Machine-learning estimates, not calculations

Task: estimate the ML-predicted DFT-HSE06 result for a F-for-Si substitution complexed with interstitial F (F_Si–F_i) in 4H-SiC.
Answer: complex binding energy ((F_Si-F_i)^{+2} from F_Si^{+1} + F_i^{+1}, positive if bound) 3.82 eV

Task: estimate the ML-DFT-r2SCAN result for interstitial S (S_i) diffusion in tetragonal ZrO2 [P4_2/nmc, No. 137] (+2 charge state).
Answer: migration barrier 1.34 eV

Q: What does ML-estimated DFT-HSE06 give for C on Si's site next to K on Si's site in diamond cubic Si [Fd-3m]?
A: The complex binding energy ((C_Si-K_Si)^{-1} from C_Si^{0} + K_Si^{-1}, positive if bound) is 1.54 eV.

Task: estimate the estimated DFT-HSE06 result for a F substitutional complexed with interstitial H (F_C–H_i) in diamond (C) (remark: shallow levels aren't counted).
Answer: charge-state transition level (+1/0) referenced to the VBM 2.31 eV

Q: What does estimated DFT-HSE06 give for a Hf-for-Ge substitution complexed with interstitial Mn (Hf_Ge–Mn_i) in α-quartz GeO2 [P3_121, No. 152] (remark: shallow levels aren't counted)?
A: The charge-state transition level (0/−1) under the CBM is 0.43 eV.

Q: What does surrogate DFT-HSE06 give for Si on Al's site next to interstitial Ni in α-Al2O3 [R-3c] (remark: shallow levels aren't counted)?
A: The charge-state transition level (+1/−1) referenced to the VBM is 6.41 eV.

Q: What does estimated DFT-HSE06 give for Se migration by the interstitial mechanism in SiGe [F-43m] (ordered zinc-blende, charge +2)?
A: The migration barrier is 1.45 eV.

Q: What does ML-predicted DFT-HSE06 give for Cl on Te's site next to Zr on Cd's site in zinc-blende CdTe [F-43m]?
A: The complex binding energy ((Cl_Te-Zr_Cd)^{+1} from Cl_Te^{+1} + Zr_Cd^{0}, positive if bound) is 0.46 eV.

Task: estimate the ML-DFT-HSE06 result for C on B's site next to interstitial Mn in h-BN [P63/mmc].
Answer: complex binding energy ((C_B-Mn_i)^{-1} from C_B^{0} + Mn_i^{-1}, positive if bound) 1.91 eV

Q: What does surrogate DFT-HSE06 give for a Si-for-Hf substitution complexed with interstitial Ni (Si_Hf–Ni_i) in HfO2 [Pca2_1, No. 29]?
A: The complex binding energy (E_F at the CBM, positive if bound) is 0.9 eV.

Task: estimate the surrogate DFT-HSE06 result for Te on N's site next to interstitial F in wurtzite GaN [P63mc].
Answer: complex binding energy (neutral defects, positive if bound) 3.4 eV

Q: What does estimated DFT-HSE06 give for a Mo-for-In substitution complexed with a Ti-for-In substitution (MoIn–TiIn) in cubic In2O3 (remark: shallow levels aren't counted)?
A: The charge-state transition level (+3/+2) referenced to the VBM is 2.07 eV.

Q: What does ML-DFT-r2SCAN give for interstitial Co (Co_i) diffusion in GaP (neutral)?
A: The migration barrier is 0.42 eV.

Task: estimate the ML-estimated DFT-HSE06 result for a C-for-Sn substitution complexed with a Ga-for-Sn substitution (CSn–GaSn) in rutile SnO2 [P4_2/mnm, No. 136] (remark: shallow levels aren't counted).
Answer: acceptor ionization energy (0/−1) 1.28 eV

Task: estimate the estimated DFT-HSE06 result for a Ti-for-Si substitution complexed with a Zr-for-Si substitution (TiSi–ZrSi) in beta-Si3N4 (remark: shallow levels aren't counted).
Answer: charge-state transition level (0/−1) under the CBM 2.3 eV

Q: What does surrogate DFT-HSE06 give for Ag on In's site next to Si on In's site in zinc-blende InP [F-43m]?
A: The complex binding energy (E_F at midgap, positive if bound) is 0.64 eV.

Task: estimate the surrogate DFT-r2SCAN result for interstitial As (As_i) diffusion in ZnO (-1 charge state).
Answer: migration barrier 1.12 eV

Q: What does ML-predicted DFT-HSE06 give for interstitial Hf (Hf_i) diffusion in AlN (neutral)?
A: The migration barrier is 1.87 eV.

Q: What does ML-estimated DFT-HSE06 give for interstitial Zr (Zr_i) diffusion in hexagonal La2O3 [P-3m1, No. 164] (+4 charge state)?
A: The migration barrier is 1.73 eV.

Q: What does surrogate DFT-HSE06 give for Ca on W's site next to Hf on W's site in 2H-WSe2 [P63/mmc]?
A: The complex binding energy ((Ca_W-Hf_W)^{-3} from Ca_W^{-1} + Hf_W^{-2}, positive if bound) is -0.24 eV.

Q: What does ML-predicted DFT-HSE06 give for a C substitutional complexed with interstitial Na (C_Ge–Na_i) in Ge?
A: The complex binding energy ((C_Ge-Na_i)^{+1} from C_Ge^{0} + Na_i^{+1}, positive if bound) is -0.13 eV.

Task: estimate the estimated DFT-HSE06 result for interstitial Fe next to interstitial Ni in tetragonal SrTiO3 [I4/mcm] (remark: shallow levels aren't counted).
Answer: charge-state transition level (+2/+1) referenced to the VBM 2.92 eV

Q: What does ML-predicted DFT-HSE06 give for interstitial Mn complexed with interstitial Mn (Mn_i–Mn_i) in rutile TiO2?
A: The complex binding energy ((Mn_i-Mn_i)^{0} from Mn_i^{0} + Mn_i^{0}, positive if bound) is 0.46 eV.

Task: estimate the ML-DFT-HSE06 result for a Be-for-Ga substitution complexed with antisite O on the Zn sublattice (BeGa–OZn) in InGaZnO4 [P2/m, No. 10] (chemically ordered alloy).
Answer: complex binding energy (neutral defects, positive if bound) 1.67 eV

Q: What does ML-predicted DFT-HSE06 give for a B-for-Ga substitution complexed with a Li-for-Ga substitution (BGa–LiGa) in GaAs?
A: The complex binding energy ((B_Ga-Li_Ga)^{-1} from B_Ga^{0} + Li_Ga^{-1}, positive if bound) is 0.14 eV.

Task: estimate the ML-predicted DFT-HSE06 result for S on As's site next to Ti on Ga's site in CuAu-I ordered InGaAs2 [P-4m2] (an ordered alloy).
Answer: complex binding energy (neutral defects, positive if bound) -0.11 eV

Q: What does ML-estimated DFT-HSE06 give for Se on S's site next to a vacancy of W in 2H-WS2 [P63/mmc]?
A: The complex binding energy ((Se_S-V_W)^{-2} from Se_S^{0} + V_W^{-2}, positive if bound) is 0.2 eV.